Estimated by a model fitted to DFT

Within estimated r²SCAN+rVV10, MgCu2-type YNi$_2$ (111)/Co2Si-type dinickel germanide (101) is found to have an interface separation energy of 3.5 J/m².
titanium nitride (001)/tungsten trioxide (001) was studied in estimated r²SCAN+rVV10 (remark: this method failed a lab check: a work of adhesion's change between two substrates), where its work of interfacial separation per unit area equals 1.3 J/m².
Within estimated r²SCAN+rVV10, tetragonal Y$_2$BiO$_2$ (001)/tetragonal InGaP$_2$ (100) [zincblende (110)] (remark: this method failed a lab check: work of separation) is found to have an interface separation energy of 2 J/m².
Within estimated r²SCAN+rVV10, hexagonal hafnium diboride (10-11)/hexagonal molybdenum diselenide (0001) (remark: this method failed a lab check: work of separation) is found to have an interface separation energy of 0.8 J/m².
Within estimated r²SCAN+rVV10, FeB-type zirconium monogermanide (110)/tetragonal BST50 (100) [perovskite (110)] (remark: this method failed a lab check: work of separation) is found to have an interface separation energy of 2 J/m².
monoclinic molybdenum dioxide (010)/palmierite-type Ba$_3$P$_2$O$_8$ (0001) was studied in estimated r²SCAN+rVV10 (remark: this method failed a lab check: work of separation), where its interface separation energy equals 0.7 J/m².
Within estimated r²SCAN+rVV10, cubic silicon (111)/cubic rubidium iodide (110) is found to have an interface separation energy of 0.5 J/m².
β-DyH$_2$ (111)/bct indium (101) was studied in estimated r²SCAN+rVV10, where its interface separation energy equals 1.4 J/m².